Machine-learning estimates for possibly hypothetical materials (not first-principles results):

formula; space group; system; method; remark; result
Hf4Mn2O12Zr; P4/nbm, No. 125; -; ML-r2SCAN+U shifted to the HSE06 gap; -; ordinary-ray index of refraction at a wavelength of 589 nm 2.12
I6K2Se; P4/mnc, No. 128; I monovacancy; ML-r2SCAN+rVV10 with HSE06 band edges; further charges may be stable; (0/-) CTL below the CBM 0.63 eV